tetragonal Hf8GaSn2O5 (I4mm) was studied in ML-r²SCAN, where its K equals 153 GPa.

Within ML-r²SCAN, trigonal Sr2ZnIn2 (P3m1) is found to have a K of 33 GPa.

Within ML-r²SCAN, Pd3In2GeSi (C2/m) is found to have a K of 108 GPa.

Within ML-r2SCAN+rVV10, monoclinic Hg2ZnO3 (Cc) is found to have a K of 94 GPa.

Within ML-r²SCAN, tetragonal V4Al5Zn (P4/mmm) is found to have a K of 111 GPa.

Within ML-r²SCAN, Ca4La4Nb3V3Ag2 (P4mm) is found to have a K of 39 GPa.

trigonal CuTc2O8 (P-3m1) was studied in ML-r2SCAN+U+rVV10, where its K equals 19 GPa.

triclinic N2O(RuO4)2 (P-1) was studied in ML-r²SCAN, where its K equals 31 GPa.

triclinic CuGe2Se2O6F6 (P-1) was studied in ML-r2SCAN+rVV10, where its K equals 30 GPa.

orthorhombic Ti10Ni3Sn4P5 (Cmce) was studied in ML-r²SCAN, where its K equals 132 GPa.

tetragonal K2Co3Ir3Ru2 (P4mm) was studied in ML-r²SCAN, where its K equals 55 GPa.

cubic CdPo (F-43m) was studied in ML-r2SCAN+rVV10, where its K equals 39 GPa.